Approximate values from a learned model:

When Sr17Lu3Ag9Au15O8 [No. 221] is calculated with ML-r2SCAN, the cohesive energy (E_coh) is 4.0 eV per atom. When Ag2Ta4O11 [No. 9] is calculated with ML-r2SCAN, the cohesive energy (E_coh) is 6.7 eV per atom. We ran ML-r2SCAN+rVV10 on LiKHgF4 [P21/m] and found that its cohesive energy (E_coh) is 3.5 eV per atom. When PtO(SO3) [No. 46] is calculated with ML-r2SCAN, the cohesive energy (E_coh) is 4.2 eV per atom. We ran ML-r2SCAN on Ba11Sr4CaO16 [No. 139] and found that its cohesive energy (E_coh) is 5.2 eV per atom. We ran ML-r2SCAN+rVV10 on SrCa3Mo4O10 [No. 12] and found that its cohesive energy (E_coh) is 5.9 eV per atom. When TiW3C4 [No. 166] is calculated with ML-r2SCAN, the cohesive energy (E_coh) is 7.7 eV per atom. We ran ML-r2SCAN on La3ZnHg2P3Se15 [No. 15] and found that its cohesive energy (E_coh) is 3.5 eV per atom. When Hf2Ga3MoO9 [No. 216] is calculated with ML-r2SCAN, the cohesive energy (E_coh) is 6.0 eV per atom. We ran ML-r2SCAN on GdTi2Ge2 [No. 139] and found that its cohesive energy (E_coh) is 5.0 eV per atom. When ZrFe6Au5 [No. 225] is calculated with ML-r2SCAN, the cohesive energy (E_coh) is 4.2 eV per atom. We ran ML-r2SCAN+rVV10 on Y2MgS3 [No. 139] and found that its cohesive energy (E_coh) is 5.3 eV per atom. When Sc2In4Ga3 [No. 2] is calculated with ML-r2SCAN, the cohesive energy (E_coh) is 3.2 eV per atom. When Ca2In4Sn2Se5S5 [No. 2] is calculated with ML-r2SCAN+rVV10, the cohesive energy (E_coh) is 3.9 eV per atom. We ran ML-r2SCAN on NdPtSi2 [No. 12] and found that its cohesive energy (E_coh) is 5.8 eV per atom. We ran ML-r2SCAN on Mn3VSe6 [No. 11] and found that its cohesive energy (E_coh) is 3.7 eV per atom. We ran ML-r2SCAN on La2ScPd3Si4 [Amm2] and found that its cohesive energy (E_coh) is 5.2 eV per atom. We ran ML-r2SCAN+rVV10 on Tl2ScInI6 [R3] and found that its cohesive energy (E_coh) is 2.9 eV per atom. When Ga2TiSn3Nb2O16 [No. 3] is calculated with ML-r2SCAN, the cohesive energy (E_coh) is 5.7 eV per atom. When K4BiSb3O8 [No. 6] is calculated with ML-r2SCAN, the cohesive energy (E_coh) is 3.9 eV per atom. When NbTiHC [P-3m1] is calculated with ML-r2SCAN, the cohesive energy (E_coh) is 5.9 eV per atom. We ran ML-r2SCAN on Y6PdGa2 [P-62m] and found that its cohesive energy (E_coh) is 4.4 eV per atom. When BiCu2AsS4 [No. 8] is calculated with ML-r2SCAN+rVV10, the cohesive energy (E_coh) is 3.5 eV per atom. When CsNa2YCl6 [R3] is calculated with ML-r2SCAN+rVV10, the cohesive energy (E_coh) is 4.0 eV per atom.